Estimates, from a fitted model

For each compound: ML-estimated band gap [eV]; ML-estimated formation enthalpy per atom [eV/atom]
Li2Si3NiS8 2.4 -1.0
GdOI 4.5 -3.0
Al0.85Ga0.15P 2.5 -0.76
Al2Hf2O5.95S1.05 4.6 -3.4
CsSbP2Se6 2.1 -0.46
Al0.14Ga0.86Sb 0.9 -0.23
Be0.94Hg0.06S 3.7 -1.1
FeMn1.862Y0.038O4 1.6 -1.9
NaInS0.69Se1.31 2.6 -1.0
SnSe0.98I0.02 0.9 -0.44
KIn(SiO3)2 5.3 -2.7
HgSnN2 0.9 0.24
MnTe0.8Se0.2 1.9 -0.60
FePbO2 1.6 -1.3
Tl2Zn3Se4 2.0 -0.65
Eu2HgSe3 1.6 -1.6